These calculated values have been blurred a little, so none is exact

HfZrO4 [Pc], C on O's site next to a vacancy of O, an ordered alloy / approximate HSE06 / binding energy (positive if they attract) (C_O(+1) + v_O(+2) → C_O–v_O(+3)) 1.16 eV
theta-Al2O3, V_Al defect immediately neighbouring the Ga-on-Al substitution / approximate HSE06 / charge-conserving binding energy for Ga_Al(0) + v_Al(0) → Ga_Al–v_Al(0) -0.33 eV
monoclinic HfO2, F at an O site paired with an In atom occupying a Hf site / approximate HSE06 / binding energy for F_O(+1) + In_Hf(-1) → F_O–In_Hf(0) 0.59 eV